Machine-learning estimates (not first-principles results).

| crystal | symmetry | case | theory | ionization potential [eV] |
|---|---|---|---|---|
| TiGaTaO6 | P42nm | (100) surface, from the bulk band edges | ML-HSE06 | 8.8 |
| Al3Cr2S3F19(20-1) surface | C2/c | from the bulk band edges | ML-HSE06 | 8.4 |
| WSiP3 | P-3m1 | (10-12) surface, from the bulk band edges | ML-r2SCAN | 5.2 |
| Tl3SbO4 | P4122 | (110) surface, from the bulk band edges | ML-HSE06 | 5.2 |